Estimated by a model fitted to DFT

According to estimated r²SCAN+rVV10, Pm-3m TiIr3(111) on Fd-3m HfW2(111) has a work per unit area to separate the interface into two free surfaces of 6 J/m². At the estimated r²SCAN+rVV10 level, the hexagonal Ti2InN(0001)/rhombohedral CsICl2(10-11) interface (remark: this method failed a lab check: work of separation) shows a work per unit area to separate the interface into two free surfaces of 2.59 J/m². At the estimated r²SCAN+rVV10 level, the tetragonal SrTiN2(001)/tetragonal Na2HgO2(001) interface shows a work per unit area to separate the interface into two free surfaces of 0.65 J/m². According to estimated r²SCAN+rVV10, the tetragonal TiAl3(112)/monoclinic AlGa3N4(010) [wurtzite (11-20)] interface (remark: this method failed a lab check: work of separation) has a work per unit area to separate the interface into two free surfaces of 2.61 J/m². According to estimated r²SCAN+rVV10, the cubic FeNi3(111)/hexagonal AgCoO2(0001) interface (remark: this method failed a lab check: work of separation) has a work per unit area to separate the interface into two free surfaces of 2.45 J/m². According to estimated r²SCAN+rVV10, the orthorhombic BaTiO3(100)/cubic GaP(110) interface has a work per unit area to separate the interface into two free surfaces of 0.66 J/m². According to estimated r²SCAN+rVV10, the β-Mo2N(001)/rhombohedral Bi2Se3(0001) interface (remark: this method failed a lab check: work of separation) has a work per unit area to separate the interface into two free surfaces of 1.36 J/m². According to estimated r²SCAN+rVV10, the rhombohedral Sb2Te3(0001)/rhombohedral RbSmO2(0001) interface has a work per unit area to separate the interface into two free surfaces of 0.31 J/m². At the estimated r²SCAN+rVV10 level, the hexagonal Ta4AlC3(0001)/1T'-MoTe2(001) interface shows a work per unit area to separate the interface into two free surfaces of 1.74 J/m². According to estimated r²SCAN+rVV10, the CrB-type TaB(111)/monoclinic NbSb2(10-1) interface has a work per unit area to separate the interface into two free surfaces of 1.99 J/m². At the estimated r²SCAN+rVV10 level, the cubic AlAs(110)/orthorhombic KNbO3(010) interface shows a work per unit area to separate the interface into two free surfaces of 1.43 J/m². According to estimated r²SCAN+rVV10, the cubic GaP(110)/rhombohedral AgInO2(01-12) interface has a work per unit area to separate the interface into two free surfaces of 1 J/m². According to estimated r²SCAN+rVV10, the hexagonal Ta2GaC(0001)/trirutile MgSb2O6(101) interface (remark: this method failed a lab check: work of separation) has a work per unit area to separate the interface into two free surfaces of 3.58 J/m². According to estimated r²SCAN+rVV10, the cubic Pd3Sn(111)/antiperovskite Ti3InN(100) interface has a work per unit area to separate the interface into two free surfaces of 3.06 J/m². At the estimated r²SCAN+rVV10 level, C2/m Ta2Te3(20-1) on Pca21 ZrO2(100) (remark: this method failed a lab check: work of separation) shows a work per unit area to separate the interface into two free surfaces of 0.31 J/m². According to estimated r²SCAN+rVV10, the cubic LaPt2(110)/cubic AlP(110) interface (remark: this method failed a lab check: work of separation) has a work per unit area to separate the interface into two free surfaces of 2.04 J/m². At the estimated r²SCAN+rVV10 level, the tetragonal AgTaF6(001)/cubic BaTe(100) interface shows a work per unit area to separate the interface into two free surfaces of 0.85 J/m². According to estimated r²SCAN+rVV10, the tetragonal CuAu(001)/cubic Cu3Au(100) interface has a work per unit area to separate the interface into two free surfaces of 3.48 J/m². According to estimated r²SCAN+rVV10, the bcc Cs(110)/hexagonal AgCoO2(10-10) interface (remark: this method failed a lab check: work of separation) has a work per unit area to separate the interface into two free surfaces of 0.88 J/m². At the estimated r²SCAN+rVV10 level, the tetragonal SrMoO4(112)/cubic La2Hf2O7(110) interface shows a work per unit area to separate the interface into two free surfaces of 0.78 J/m². According to estimated r²SCAN+rVV10, the tetragonal BaTiO3(110)/orthorhombic Sr2Sn(100) interface has a work per unit area to separate the interface into two free surfaces of 1.05 J/m². At the estimated r²SCAN+rVV10 level, the CsCl-type LiTl(100)/A15 Nb3Te(100) interface shows a work per unit area to separate the interface into two free surfaces of 2.1 J/m². At the estimated r²SCAN+rVV10 level, C2/c BiVO4(110) on C2/m ZnV2O6(001) shows a work per unit area to separate the interface into two free surfaces of 0.88 J/m². According to estimated r²SCAN+rVV10, the cubic K2Pt(110)/chalcopyrite CuInTe2(110) interface has a work per unit area to separate the interface into two free surfaces of 0.92 J/m². At the estimated r²SCAN+rVV10 level, the cubic LaPb3(100)/cubic ScAl3(111) interface shows a work per unit area to separate the interface into two free surfaces of 1.67 J/m². According to estimated r²SCAN+rVV10, the tetragonal WO3(001)/tetragonal Cu2HgSiTe4(001) interface has a work per unit area to separate the interface into two free surfaces of 0.3 J/m². According to estimated r²SCAN+rVV10, the cubic Cu3NbS4(100)/tetragonal BaO2(001) interface has a work per unit area to separate the interface into two free surfaces of 0.77 J/m². At the estimated r²SCAN+rVV10 level, the monoclinic Ta2Se3(10-1)/cubic CdF2(111) interface (remark: this method failed a lab check: work of separation) shows a work per unit area to separate the interface into two free surfaces of 0.73 J/m². According to estimated r²SCAN+rVV10, the orthorhombic Pd2B(010)/scheelite-type HfGeO4(001) interface (remark: this method failed a lab check: work of separation) has a work per unit area to separate the interface into two free surfaces of 0.91 J/m². At the estimated r²SCAN+rVV10 level, I4/mmm HfH2(101) on P63/mcm Ti5Si3(10-11) shows a work per unit area to separate the interface into two free surfaces of 2.91 J/m². At the estimated r²SCAN+rVV10 level, Pd(111) on Ca-ended CaZrO3(010) (orthorhombic perovskite structure) (remark: this method failed a lab check: a work of adhesion's change between two substrates) shows a reversible work per unit area to separate the interface into two free surfaces of 1.24 J/m². At the estimated r²SCAN+rVV10 level, Pm-3m ThRh3(100) on C2/m Lu2Si2O7(110) (remark: this method failed a lab check: work of separation) shows a work per unit area to separate the interface into two free surfaces of 1.19 J/m².